# ML estimates

When La0.5Bi0.5ScO3/CaSnO3 on PbSnO3(001) is calculated with an ML model of a dielectric-dependent hybrid+SOC (remark: this method failed a lab check), the hole barrier from La₀.₅Bi₀.₅ScO₃ into CaSnO₃ is 1.4 eV. We ran ML-r²SCAN on Ag2 In1 Sc1 Zn1 (space group Imm2) and found that its estimated E_g is 0.0 eV. When the (1 1 0) face of Hg2 Mg3 Pd2 Zn1 Zr5 (space group P1̄) is calculated with ML-RPBE, the RPBE adsorption energy of H is -0.7 eV. We ran ML-r²SCAN on Ir and Re on each other's sites in Ir1 Re3 Y2 (space group R3̄m) (charge: 0) and found that its site-exchange energy for two neighboring atoms is 0.3 eV. We ran ML-PBEsol+SOC on As3 Si4 (space group R3̄m) and found that its bulk resistivity at room temperature is 21 μΩ·cm. When the orthorhombic HfSi(001)/tetragonal CuGaSe₂(110) interface is calculated with ML-r²SCAN+rVV10 with HSE06 band edges (remark: this method failed a lab check), the n-type Schottky barrier height is 0.5 eV. We ran ML-r²SCAN with HSE06 band edges on the point defect N_Ge in Ge3 N4 (space group Fd3̄m) (remark: further charges may be stable) and found that its (0/+1) CTL above the VBM is 1.6 eV. When the point defect Zn_Se in ordered Mg₀.₅Zn₀.₅Se (space group P4̄m2) is calculated with ML-DD-RSH-CAM (remark: further charges may be stable), the (−1/0) CTL above the VBM is 3.3 eV. We ran ML-r²SCAN+rVV10 on BaIF (space group P4/nmm) and found that its modulus of rigidity (G) is 17 GPa. We ran ML-r²SCAN on C1 K1 Nb2 S2 (space group R3̄m) and found that its estimated E_g is 0.0 eV. We ran ML-r²SCAN+rVV10 on bilayer NiBr2 (remark: this method failed a lab check) and found that its work of adhesion is 0.22 J m-2. We ran ML-RPBE on the (3 3 1) face of Ir2 Sc1 Y1 (space group Fm3̄m) and found that its RPBE adsorption energy of H is -0.8 eV. When the (011̄3) face of Li2 Rb1 Sb1 (space group P3̄m1) is calculated with ML-r²SCAN+rVV10, the surface energy per unit area is 0.4 J m-2. We ran ML-r²SCAN+rVV10 on the (101̄2) face of Cs1 Rb1 S1 Se1 (space group P3m1) (from the bulk band edges) and found that its ionization energy is 3.4 eV. When Cs5K6Ta3Te13 (space group Pnma) (temperature: 300) is calculated with ML-r²SCAN+rVV10, the direction-averaged phonon thermal conductivity of the isotopically pure crystal at 300 K from the Boltzmann transport equation with r2SCAN is 0.24 W/m-K. When RuIn31P32 (space group Cmm2) is calculated with ML-r²SCAN+rVV10, the effective mass of electrons is 0.7 m₀. We ran ML-r²SCAN on LiMgAlH6 (space group R3) and found that its K_0 is 44 GPa. When ZnSeO4 (space group Pna21) is calculated with ML-HSE06 with spin-orbit coupling where it matters, over all directions, the effective mass of electrons is 0.5 m₀. We ran ML-r²SCAN on Be1 Cs1 S3 V1 (space group C2/m) and found that its effective mass of electrons is 5 m₀. When Ca1 Cu1 O2 (space group C2) is calculated with ML-r²SCAN (remark: without LO-TO splitting), the top zone-centre optical mode is 589 cm⁻¹. When Cd2 S1 Se2 Zn1 (space group Cmc2₁) is calculated with ML-optB86b-vdW, the ΔE_f is -0.6 eV atom⁻¹. We ran ML-PBEsol on Hf2 Sc6 Ti1 (space group Amm2) and found that its modulus of rigidity (G) is 39 GPa. When AgTa0.75Nb0.25O3/AgSbO3 on SrTiO3(001) is calculated with an ML model of a dielectric-dependent hybrid+SOC (remark: this method failed a lab check), the electron barrier from AgTa₀.₇₅Nb₀.₂₅O₃ into AgSbO₃ is -1.9 eV. When Lu2 S12 Sr1 Ti4 (space group P3̄1m) is calculated with ML-r²SCAN+rVV10, the modulus of rigidity (G) is 24 GPa.